Estimated by a model fitted to DFT

Pm-3m ScAl3(110) on Pm-3m CoGa(110) | ML-estimated r2SCAN+rVV10 | interfacial work of separation 3.3 J/m^2
I41/a SrZnF4(001) on Cmc21 Bi2SiO5(100) | ML-estimated r2SCAN+rVV10 | interfacial work of separation 1.68 J/m^2